Estimates for ideal, clean interfaces

We ran estimated r2SCAN+rVV10 on Tb (10-10) deposited on RbLuS2 (10-14) (remark: this method failed a lab check: work of separation) and found that its ideal work of separation is 1.09 J m-2. When Ni3Si (100) deposited on SrZnO2 (001) is calculated with estimated r2SCAN+rVV10 (remark: this method failed a lab check: work of separation), the ideal work of separation is 1.95 J m-2. We ran estimated r2SCAN+rVV10 on Hf5Te4 (110) deposited on TiO2 (100) [P4_2/mnm] (remark: this method failed a lab check: work of separation) and found that its ideal work of separation is 1.05 J m-2. We ran estimated r2SCAN+rVV10 on Ag2O (100) deposited on MgBr2 (0001) and found that its ideal work of separation is 0.39 J m-2. We ran estimated r2SCAN+rVV10 on Cu (110) deposited on Sr3GeO (100) (remark: this method failed a lab check: work of separation) and found that its ideal work of separation is 1.46 J m-2. We ran estimated r2SCAN+rVV10 on monoclinic MoO2 (010) deposited on Ni (100) and found that its ideal work of separation is 2.12 J m-2. We ran estimated r2SCAN+rVV10 on GaAs (110) deposited on BaZnO2 (01-12) and found that its ideal work of separation is 1.26 J m-2. We ran estimated r2SCAN+rVV10 on P63/mmc Ti(10-10) on I4/m Zr5Te4(110) and found that its ideal work of separation is 2.29 J m-2. We ran estimated r2SCAN+rVV10 on HoHg (111) deposited on SrCl2 (111) (remark: this method failed a lab check: work of separation) and found that its ideal work of separation is 0.74 J m-2. When TaS2 (0001) deposited on CdSnAs2 (110) is calculated with estimated r2SCAN+rVV10 (remark: this method failed a lab check: work of separation), the ideal work of separation is 0.38 J m-2. We ran estimated r2SCAN+rVV10 on Ti5Si3 (10-11) deposited on Ge4As2Te7 (0001) (remark: this method failed a lab check: work of separation) and found that its ideal work of separation is 1.9 J m-2. We ran estimated r2SCAN+rVV10 on P6/mmm VB2(10-12) on P63/mmc Zr2InN(0001) and found that its ideal work of separation is 4.41 J m-2. When TiAl (101) deposited on NbB (010) is calculated with estimated r2SCAN+rVV10 (remark: this method has passed no lab check, and failed one on pairs that react), the ideal work of separation is 4 J m-2. When Sn (100) deposited on TaN-terminated Ta2N (11−21) is calculated with estimated r2SCAN+rVV10 (remark: this method has passed no lab check, and failed one on pairs that react), the ideal work of separation is 2.39 J m-2. When Fm-3m CaS(100) on Pnma SrCaSi(001) is calculated with estimated r2SCAN+rVV10, the ideal work of separation is 0.69 J m-2. When NbB2 (10-11) deposited on Ni (111) is calculated with estimated r2SCAN+rVV10, the ideal work of separation is 4.25 J m-2. We ran estimated r2SCAN+rVV10 on HfRu (100) deposited on LuIr2 (111) and found that its ideal work of separation is 5.12 J m-2. We ran estimated r2SCAN+rVV10 on LaS (100) deposited on NiSi (111) and found that its ideal work of separation is 2.11 J m-2. We ran estimated r2SCAN+rVV10 on I4/mcm W2B(101) on P21/c Pt5Se4(001) and found that its ideal work of separation is 2.81 J m-2. When TmIn3 (100) deposited on CoPt (101) is calculated with estimated r2SCAN+rVV10, the ideal work of separation is 3.11 J m-2. When Fm-3m Al(111) on P63/mmc MnAs(10-10) is calculated with estimated r2SCAN+rVV10, the ideal work of separation is 1.36 J m-2. When NaTmS2 (0001) deposited on YF3 (101) is calculated with estimated r2SCAN+rVV10, the ideal work of separation is 0.58 J m-2. We ran estimated r2SCAN+rVV10 on ZrRu (110) deposited on Si (100) (remark: this method failed a lab check: work of separation) and found that its ideal work of separation is 3.51 J m-2. We ran estimated r2SCAN+rVV10 on LaZn (110) deposited on ZrB2 (10-11) and found that its ideal work of separation is 2.75 J m-2. We ran estimated r2SCAN+rVV10 on Li2S (111) deposited on PbTe (111) and found that its ideal work of separation is 0.31 J m-2. When Pt2Ge3 (001) deposited on Ho (10-10) is calculated with estimated r2SCAN+rVV10, the ideal work of separation is 3.41 J m-2. When Fm-3m CoSi2(110) on P42/mnm RuO2(110) is calculated with estimated r2SCAN+rVV10, the ideal work of separation is 2.87 J m-2. We ran estimated r2SCAN+rVV10 on TiGe2 (111) deposited on FeRh (110) and found that its ideal work of separation is 2.8 J m-2. We ran estimated r2SCAN+rVV10 on ZrRu (100) deposited on Ni3P (101) and found that its ideal work of separation is 4.27 J m-2. We ran estimated r2SCAN+rVV10 on Cr5B3 (112) deposited on LiCoO2 (0001) (remark: this method failed a lab check: work of separation) and found that its ideal work of separation is 1.15 J m-2. We ran estimated r2SCAN+rVV10 on tetragonal BaTiO3 (100) deposited on CaZn2P2 (10-11) and found that its ideal work of separation is 1.19 J m-2. When Nb5Si3 (110) deposited on HgCdO2 (11-1) is calculated with estimated r2SCAN+rVV10 (remark: this method failed a lab check: work of separation), the ideal work of separation is 4 J m-2.